Predictions of a model fitted to DFT for possibly hypothetical materials:

Calculations on Na2BiBa2TaO3F12 (No. 9) with ML-r2SCANh yield an electronic part of the relative permittivity (ε_el) of 2.33. Calculations on Ba8Sr23NiO32 (No. 47) with ML-r2SCANh yield an electronic part of the relative permittivity (ε_el) of 3.46. Calculations on Li2MnW2O9 (No. 15) with ML-r2SCAN meta-GGA yield an electronic dielectric permittivity ε_el (r2SCAN meta-GGA) of 5.42. With ML-r2SCAN meta-GGA, we obtain for Cd12Te3Se7S2 (Cc) an electronic dielectric permittivity ε_el (r2SCAN meta-GGA) of 6.81. Calculations on SrTa2CdCuO8 (No. 12) with ML-r2SCAN+U and HSE06 yield an electronic part of the relative permittivity (ε_el) of 4.37. Calculations on Mg2Zr3O8 (No. 12) with ML-HSE06 hybrid DFT yield an electronic part of the relative permittivity (ε_el) of 3.56. With ML-HSE06 hybrid DFT, we obtain for C6H8MnO4Ge2 (No. 18) an electronic part of the relative permittivity (ε_el) of 2.75. With ML-r2SCAN meta-GGA, we obtain for Ca6SnGeO10 (No. 108) an electronic part of the relative permittivity (ε_el) of 3.50. Calculations on LaPdSbO6 (P312) with ML-HSE06 hybrid DFT yield an electronic part of the relative permittivity (ε_el) of 4.54. Calculations on Zn4As2H12IrOs2 (No. 9) with ML-HSE06 hybrid DFT yield an electronic part of the relative permittivity (ε_el) of 6.66. Calculations on Zn3O(SO4)2 (No. 15) with ML-r2SCANh yield an electronic part of the relative permittivity (ε_el) of 2.77. With ML-r2SCAN and r2SCAN+rVV10, we obtain for Hf2Th3MoSe2S11 (No. 1) an electronic part of the relative permittivity (ε_el) of 9.2. With ML-PBEsol+U, we obtain for Zn2FeReO6 (No. 14) an electronic part of the relative permittivity (ε_el) of 10.4. Calculations on Na2BiPuO6 (No. 146) with ML-HSE06 hybrid DFT yield an electronic part of the relative permittivity (ε_el) of 5.35. Calculations on C2O3 (No. 19) with ML-HSE06 hybrid DFT yield an electronic part of the relative permittivity (ε_el) of 2.33. With ML-HSE06 hybrid DFT, we obtain for AlRuF6 (R-3) an electronic part of the relative permittivity (ε_el) of 2.46.